These calculated values have been blurred a little, so none is exact

Si replacing a Hf atom next to substitutional Y on the Hf sublattice in hafnon, HfSiO4 was studied in approximate HSE06, where its -1/-2 level, VBM-referenced equals 5.88 eV. The nearest-neighbour pair of an extra Cu atom between lattice sites and C on the O sublattice in alpha-Al2O3 [R-3c] was studied in approximate HSE06 (remark: a level of C_O–Cu_i may be missing), where its 0/-1 level relative to the VBM equals 4.59 eV. Silicon replacing a nitrogen atom in beta-Si3N4 [P63/m] was studied in approximate HSE06, where its +1/-1 thermodynamic level (from VBM) equals 2.75 eV. Within approximate HSE06, a Li_Ga substitution beside a Cl atom occupying an O site in beta-Ga2O3 [C2/m] is found to have a thermodynamic charge transition level (+1/0) from the valence band of 1.09 eV. Within approximate HSE06, Ga on Si's site next to interstitial Ni in silicon is found to have a 0/-1 charge-state transition energy above the VBM of 0.79 eV. Within approximate HSE06, a complex of substitutional C on the O sublattice and a Ca atom occupying a Hf site in monoclinic HfO2 is found to have a ε(-3/-4) referenced to the valence band edge of 3.65 eV. Within approximate HSE06, a complex of B at a Si site and a missing O atom in orthorhombic Si2N2O (remark: the host may rearrange around B_Si–v_O(-3); B_Si–v_O(-3) may not be converged; at or just beyond a band edge in HSE06) is found to have a transition level above valence band (-1/-3) of 6.43 eV. A complex of C on the Ga site and substitutional C on the N sublattice in wurtzite GaN was studied in approximate HSE06 (remark: the host may rearrange around C_Ga–C_N(+3)), where its location of ε(+3/+1) above the valence band edge equals 0.58 eV. Within approximate HSE06, the S_P-Sn_In pair in ZB InP is found to have a ε(+2/0) above the valence band maximum of 0.64 eV. The Si_Zr-F_i pair in monoclinic ZrO2 [P21/c] was studied in approximate HSE06 (remark: Si_Zr–F_i(+1) can rearrange into a lower defect; Si_Zr–F_i can rearrange into a lower defect; the host may rearrange around Si_Zr–F_i(+1); the host may rearrange around Si_Zr–F_i(+2)), where its transition level above valence band (+2/+1) equals 0.12 eV. Within approximate HSE06, a complex of a substitutional vanadium impurity at the Si site and a substitutional B impurity at the Si site in 4H-SiC is found to have an acceptor level (0/−) above E_v of 1.3 eV. Cu in place of one Ga atom in cubic GaAs was studied in approximate HSE06, where its transition level above valence band (0/-1) equals 0.28 eV. A vacancy of La next to a vacancy of O in hexagonal La2O3 was studied in approximate HSE06 (remark: the host may rearrange around v_La–v_O(+1)), where its thermodynamic charge transition level (+1/-1) from the valence band equals 1.48 eV. The 1NN complex of substitutional Hf on the Si site with a single C atom replacing O in α-quartz SiO2 was studied in approximate HSE06 (remark: C_O–Hf_Si(-1) has rearranged away from the named sites), where its E(0/-1) − E_VBM equals 4.46 eV.